compound	functional	specific interface energy γi [J/m2]
RhTe/InGaP₂ (001) metal-semiconductor junction	ML-DFT-r2SCAN	0.38
ScAg/AlGaSb₂ (001) metal-semiconductor junction	ML-DFT-r2SCAN	-0.39
NiSb2 on AlGaAs2(001)	ML-DFT-r2SCAN	0.92
Fe₃Si/Ga₂AsSb (110) metal-semiconductor junction	ML-DFT-r2SCAN	2.01